an ML model of a dielectric-dependent hybrid + spin-orbit coupling predicts that the Ag0.5Na0.5TaO3/CaGeO3 interface on a (001) KTaO3 substrate (remark: this method failed a lab check) has a ΔE_v (Na0.5Ag0.5TaO3 relative to CaGeO3) of 0.49 eV.
an ML model of a dielectric-dependent hybrid + spin-orbit coupling predicts that the LaScO3/LaSc0.75Ga0.25O3 interface on a (001) NaNbO3 substrate (remark: this method failed a lab check) has a ΔE_v (LaScO3 relative to LaGa0.25Sc0.75O3) of 0.01 eV.
an ML model of a dielectric-dependent hybrid + spin-orbit coupling gives AgTaO3/LaGa0.5Sc0.5O3 on KNbO3(001) (remark: this method failed a lab check) a ΔE_v (AgTaO3 relative to LaGa0.5Sc0.5O3) of 0.63 eV.
an ML model of a dielectric-dependent hybrid + spin-orbit coupling gives the SrTiO3/Y0.5La0.5ScO3 interface on a (001) SrTiO3 substrate (remark: this method failed a lab check) a ΔE_v (SrTiO3 relative to La0.5Y0.5ScO3) of 0.26 eV.
an ML model of a dielectric-dependent hybrid + spin-orbit coupling predicts that the KNbO3/LaInO3 interface on a (001) SrTiO3 substrate (remark: this method failed a lab check) has a ΔE_v (KNbO3 relative to LaInO3) of -0.23 eV.
an ML model of a dielectric-dependent hybrid + spin-orbit coupling gives NaSbO3/LaGaO3 on SrTiO3(001) (remark: this method failed a lab check) a ΔE_v (NaSbO3 relative to LaGaO3) of -0.74 eV.
an ML model of a dielectric-dependent hybrid + spin-orbit coupling gives the β-Al0.75In0.5Ga0.75O3/β-Al1.25In0.25Ga0.5O3 interface on a (001) β-Al1.25Ga0.75O3 substrate (remark: this method failed a lab check) a ΔE_v (β-Al0.75In0.5Ga0.75O3 relative to β-Al1.25In0.25Ga0.5O3) of 0.38 eV.
an ML model of a dielectric-dependent hybrid + spin-orbit coupling predicts that the PbSnO3/CaHfO3 interface on a (001) Ba0.5Ca0.5Hf0.75Ge0.25O3 substrate (remark: this method failed a lab check) has a ΔE_v (PbSnO3 relative to CaHfO3) of 0.84 eV.